Estimates for ideal, clean interfaces

At the ML-estimated r2SCAN+rVV10 level, a Li3N(10-10)/GaAs(111)A stack shows a work of separation of 1.32 J/m².

At the ML-estimated r2SCAN+rVV10 level, a SrPd2(111)/Ta2N(10-10) stack shows a work of separation of 2.58 J/m².